Estimated by a model fitted to DFT

wurtzite AlN in P63mc, Mg–Al complex (Mg_Al–Al_i)
functional: ML-predicted HSE06
pair binding energy for n-type limit, EF = Ec (isolated defects minus complex): 0.03 eV